| formula | method | remark | unrelaxed work of separation [J/m²] |
|---|---|---|---|
| crystalline Nb$_3$HfC$_4$/amorphous HfSiO$_4$ gate stack, interfacial oxygen 2 nm⁻² | ML-r2SCAN | a learned potential made the glass | 2.06 |
| crystalline Nb$_3$Pt/amorphous Al$_2$O$_3$ gate stack, interfacial oxygen 4.5 nm⁻² | ML-r2SCAN | a learned potential made the glass | 2.57 |
| MgSc on amorphous HfSiO4 with 7 O/nm² between them | ML-r2SCAN | a learned potential made the glass | 2.30 |
| Ni$_3$Ru/amorphous SiO$_2$ gate stack | ML-r2SCAN | a learned potential made the glass | 0.82 |
| crystalline Nb$_3$YN$_4$/amorphous HfSiO$_4$ gate stack, interfacial oxygen 4.5 nm⁻² | ML-r2SCAN | a learned potential made the glass | 3.02 |
| IrHf/amorphous HfO$_2$ gate stack | ML-r2SCAN | a learned potential made the glass | 3.70 |
| Ti/amorphous ZrO$_2$ gate stack, interfacial oxygen 4.5 nm⁻² | ML-r2SCAN | a learned potential made the glass | 4.45 |
| largely disordered Y$_3$Ru/amorphous ZrO$_2$ gate stack, interfacial oxygen 7 nm⁻² | ML-r2SCAN | a learned potential made the glass | 4.22 |
| largely disordered Ag$_3$Ru/amorphous Al$_2$O$_3$ gate stack | ML-r2SCAN | a learned potential made the glass | 0.93 |
| Pb3Mn on amorphous SiO2 | ML-r2SCAN | a learned potential made the glass | 0.04 |
| Mo$_3$Ca/amorphous ZrO$_2$ gate stack | ML-r2SCAN | a learned potential made the glass | 2.91 |
| crystalline W$_3$Nb/amorphous SiO$_2$ gate stack | ML-r2SCAN | a learned potential made the glass | 2.07 |
| crystalline Mo$_3$Mg/amorphous ZrO$_2$ gate stack | ML-r2SCAN | a learned potential made the glass | 2.74 |
| crystalline V3ZrN4 on amorphous Al2O3 with 2 O/nm² between them | ML-r2SCAN | a learned potential made the glass | 2.57 |
| crystalline PtRu/amorphous HfO$_2$ gate stack, interfacial oxygen 2 nm⁻² | ML-r2SCAN | a learned potential made the glass | 1.81 |
| PtW/amorphous HfSiO$_4$ gate stack, interfacial oxygen 2 nm⁻² | ML-r2SCAN | a learned potential made the glass | 1.42 |